# A fitted model's guesses for known or invented materials (not simulated directly)

Sc2SbAs3 in Pm, #6
functional: ML-r2SCAN
interband ε2 (3 eV): 18.5

TaSbPd6Pt4 in R3m, #160
functional: ML-r2SCAN
interband ε2 (3 eV): 16.8

LaGa13 in I41md
functional: ML-r2SCAN
interband ε2 (3 eV): 13.0

CaIrSb in Pnma, #62
functional: ML-r2SCAN
interband ε2 (3 eV): 8.9

AuPd5Se8 in P4_2/m, #84
functional: ML-r2SCAN
interband ε2 (3 eV): 12.1

Zn16Cu3Pd8Au9 in C2/m, #12
functional: ML-r2SCAN
interband ε2 (3 eV): 8.6

Ca2Rh3Mn3B4 in P2/m, #10
functional: ML-r2SCAN
interband ε2 (3 eV): 12.0

Hf3Pd3Zn2 in R32, #155
functional: ML-r2SCAN
interband ε2 (3 eV): 11.9